Surrogate-model predictions

At the estimated r²SCAN+rVV10 level, P6/mmm TiB$_2$(0001)/F-43m InP(111)B (remark: this method failed a lab check: work of separation) shows a work of separation of 3.83 J/m².
According to estimated r²SCAN+rVV10, P4/mmm TiAl(001) on P21/c As2S3(010) (remark: this method failed a lab check: work of separation) has a work of separation of 4.04 J/m².
At the estimated r²SCAN+rVV10 level, W(110) on top of MoB$_2$(01−12) (remark: this method has passed no lab check, and failed one on pairs that react) shows a work of separation of 4.45 J/m².
At the estimated r²SCAN+rVV10 level, Pm-3n Mo$_3$Ge(110)/Pnma ThS$_2$(011) (remark: this method failed a lab check: work of separation) shows a work of separation of 2.37 J/m².